CaAg$_{3}$Al$_{2}$ [P6/mmm, hexagonal]
functional: ML-r2SCAN+D4
estimated E$_{g}$: 0.0 eV

1L palladium disulfide contacted by zirconium carbide (100)
functional: ML-r2SCAN+rVV10
work per unit area to rigidly separate the interface: 0.8 J m-2